# Approximate values from a learned model for materials that may not exist

When the (001) face of orthorhombic BaGe2O5 (barium digermanate) in Pnma is calculated with ML-DFT (r2SCAN), the ionization potential (IP) is 5.8 eV. We ran ML-DFT (r2SCAN) on monoclinic CuSc2PdO6 in P21/c and found that its hole eff. mass is 4 mₑ. We ran ML-DFT (r2SCAN) on Al as a dilute alloying solute in face-centered cubic elemental magnesium and found that its enthalpy of dissolution of the solute from its elemental form is -0.1 eV. When tetragonal NbBO4(110) on SiO2(001) (I-42d) is calculated with ML-r2SCAN+rVV10 (remark: this method failed a lab check), the ideal work of separation (W_sep) is 1.9 J/m^2. When monoclinic Ba5N2S2 in C2/m is calculated with ML-hybrid DFT (HSE06), the ε_∞ is 5.5. We ran ML-r2SCAN+rVV10 on Sr2CeNpP4 in P-1 and found that its predicted band gap is 0.4 eV. We ran ML-DFT (r2SCAN) on non-crystalline B22Hf24Ta26Zr28 (2.329 g/cc) (remark: a learned potential made the glass) and found that its ε_s is 17. When arsenic on a lattice site (As_Te) in trigonal Te (tellurium) in P3121 (Δμ at the growth limit of lowest defect ΔH_f) is calculated with ML-r2SCAN+rVV10 with HSE06 band edges (remark: further charges may be stable), the defect formation energy at mid-gap is 0.2 eV.